# Learned estimates of DFT results for materials that may not exist

Q: What does ML-r2SCAN+rVV10 with HSE06 band edges give for a VRh₃(110) contact on Tl₂PtCl₆(110) (remark: this method failed a lab check)?
A: The electron barrier is 0.30 eV.

Task: estimate the ML-r2SCAN+rVV10 with HSE06 band edges result for a NdHg(100) contact on TeO₂(100) (remark: this method failed a lab check; 4f levels left out).
Answer: electron barrier 1.26 eV

Q: What does ML-r2SCAN+rVV10 with HSE06 band edges give for a cubic La(111) contact on Sr₃P₂O₈(0001) (remark: this method failed a lab check)?
A: The electron barrier is 2.33 eV.

Task: estimate the ML-r2SCAN+rVV10 with HSE06 band edges result for P63/mmc Ti2AlN(0001) on Fm-3m SrF2(110) (remark: this method failed a lab check).
Answer: electron barrier 1.74 eV